ML estimates (not calculations)

[ML-r2SCAN meta-GGA] Pt4RhSn [P2/m, #10]: reflectance (λ = 550 nm) = 64.4 %
[ML-HSE06 hybrid DFT] (1 0 1)-oriented Ga4NiTe8V surface [P-42m, #111], from the bulk band edges: EA = 4.39 eV
[ML-r2SCAN meta-GGA] Ni3Pd3Pt2 [Immm]: speed of longitudinal sound waves = 4.72 km/s
[ML-HSE06 hybrid DFT] Ca3TcTe4 [R-3m, #166]: predicted smallest direct band-gap energy Eg,dir = 1.49 eV